Surrogate-model predictions

{"formula": "Nb(110) in contact with Pd2Si(10−11) (Fe2P type)", "xc": "surrogate r2SCAN+rVV10", "remark": "this method has passed no lab check, and failed one on pairs that react", "separation work [J m⁻²]": 3.5}
{"formula": "cubic La(100) grown on Sr3V2O8(01-12)", "xc": "surrogate r2SCAN+rVV10", "remark": "this method failed a lab check: work of separation", "ideal work of separation (W_sep) [J m⁻²]": 1.2}
{"formula": "V3Sb(100) grown on ThGe(100)", "xc": "surrogate r2SCAN+rVV10", "ideal work of separation (W_sep) [J m⁻²]": 2.3}
{"formula": "Pm-3m TiRu(110) on Pnma LaLuO3(111)", "xc": "surrogate r2SCAN+rVV10", "remark": "this method failed a lab check: work of separation", "ideal work of separation (W_sep) [J m⁻²]": 1.9}
{"formula": "V3Sb(110) grown on hexagonal NbN(10-10)", "xc": "surrogate r2SCAN+rVV10", "ideal work of separation (W_sep) [J m⁻²]": 4.2}
{"formula": "Fm-3m Ir(111) on R-3m Bi2Se3(0001)", "xc": "surrogate r2SCAN+rVV10", "remark": "this method failed a lab check: work of separation", "ideal work of separation (W_sep) [J m⁻²]": 1.2}
{"formula": "YZn(110) grown on RbNdS2(0001)", "xc": "surrogate r2SCAN+rVV10", "remark": "this method failed a lab check: work of separation", "ideal work of separation (W_sep) [J m⁻²]": 0.3}
{"formula": "YPt2(111) grown on Sr3V2O8(0001)", "xc": "surrogate r2SCAN+rVV10", "remark": "this method failed a lab check: work of separation", "ideal work of separation (W_sep) [J m⁻²]": 2.2}
{"formula": "Ni5Ge3(100) grown on RuO2(100)", "xc": "surrogate r2SCAN+rVV10", "ideal work of separation (W_sep) [J m⁻²]": 2.4}
{"formula": "ZrB12(111) grown on TaNi2(110)", "xc": "surrogate r2SCAN+rVV10", "ideal work of separation (W_sep) [J m⁻²]": 5.5}
{"formula": "C2/m Pt3Si(110) on Pn-3m SiC2N4(111)", "xc": "surrogate r2SCAN+rVV10", "remark": "this method failed a lab check: work of separation", "ideal work of separation (W_sep) [J m⁻²]": 1.1}
{"formula": "VIr3(111) grown on Pd(111)", "xc": "surrogate r2SCAN+rVV10", "ideal work of separation (W_sep) [J m⁻²]": 4.9}